Estimates, from a fitted model

# ML-estimated band gap energy [eV]; ML-estimated polycrystalline shear modulus [gigapascals]
GaSb0.1As0.9: 1.13 44.5
Tl9InTe6: 0.46 12.5
Rb2VAgO4: 2.85 11.7
Cs0.95Na0.05Ce9Cd4Se18: 1.98 21.3
Mn(PSe2)2: 1.79 15.0
Hg9Bi2Te6Br3F9: 1.95 13.8
CuCdGaSe3: 1.71 22.8
Cs4Al4Si19: 1.23 38.1
InSb2S4I: 1.78 14.5
K3PS3O13: 7.12 13.9
In8S1.2Se13.8: 1.57 15.6
CaZn1.92Mg0.08P2: 1.74 48.3
HgS4As2: 2.07 11.5
Sr4Er2H6S3O19: 6.74 28.5
CsPbI0.3Br2.7: 2.30 7.4
Mg2Ge0.92Sn0.08 [No. 225]: 0.61 44.9